Estimated by a model fitted to DFT

## α-alumina (R-3c, no. 167), P incorporated on the Al sublattice paired with Nb incorporated on the Al sublattice
surrogate HSE06 results
remark: shallow levels aren't counted
acceptor ionization energy (0/−): 5.8 eV

## monoclinic hafnium oxide (P21/c, no. 14), interstitial O paired with Al incorporated on the Hf sublattice
surrogate HSE06 results
remark: shallow levels aren't counted
(2+/+) CTL above the VBM: 0.38 eV

## 3C-silicon carbide (F-43m, no. 216), O incorporated on the Si sublattice paired with As incorporated on the Si sublattice
ML-estimated HSE06 results
complex binding energy (energy released on pairing) for (As_Si-O_Si)[0] formed from As_Si[+] + O_Si[0] + e⁻: 0.56 eV

## wurtzite aluminum nitride, Zn incorporated on the Al sublattice paired with Si incorporated on the Al sublattice
surrogate HSE06 results
remark: shallow levels aren't counted
(+/0) CTL above the VBM: 0.41 eV

## tetragonal rutile tin dioxide, Ta incorporated on the Sn sublattice paired with Nb incorporated on the Sn sublattice
estimated HSE06 results
complex binding energy (energy released on pairing) for (Nb_Sn-Ta_Sn)[2+] formed from Nb_Sn[+] + Ta_Sn[+]: -0.22 eV

## carbon (C) (Fd-3m, no. 227), substitutional Si dopant paired with a substitutional La dopant
estimated HSE06 results
complex binding energy (energy released on pairing) for n-type limit, E_F = E_c: -1.54 eV

## monoclinic gallium oxide, Zn incorporated on the Ga sublattice paired with Sb incorporated on the Ga sublattice
ML-estimated HSE06 results
complex binding energy (energy released on pairing) for (Sb_Ga-Zn_Ga)[−] formed from Sb_Ga[0] + Zn_Ga[−]: 0.11 eV

## wurtzite gallium nitride, Mn at an interstitial site paired with P incorporated on the Ga sublattice
estimated HSE06 results
remark: shallow levels aren't counted
(4+/3+) CTL above the VBM: 0.72 eV

## tetragonal zirconia, vacancy-assisted diffusion of substitutional Zn on Zr sites, q=-6
ML-estimated r²SCAN results
migration barrier: 2.56 eV

## HZO (HfZrO4) (Pc, no. 7), Zn incorporated on the Hf sublattice paired with Mn incorporated on the Zr sublattice, atomically ordered alloy
ML-predicted HSE06 results
remark: shallow levels aren't counted
acceptor ionization energy (0/−): 1.13 eV

## zinc-blende gallium arsenide, N at an interstitial site paired with In incorporated on the Ga sublattice
estimated HSE06 results
complex binding energy (energy released on pairing) for E_F = E_v + E_g/2: 0.09 eV